1. Sr8HfGe2Sb3 (R3, No. 146): ML-r2SCAN intraband plasma frequency 0.95 eV
2. nickel molybdate (Cmcm, No. 63), (221) facet: ML-r2SCAN surface energy σ 0.62 J/m2
3. chalcopyrite GaSb0.5As0.5, (001) facet, from the bulk band edges: ML-HSE06 VBM depth below vacuum 4.78 eV
4. V3Pd contact on c-BN(001): ML-r2SCAN interfacial energy per unit area (γ_int) 3.14 J/m2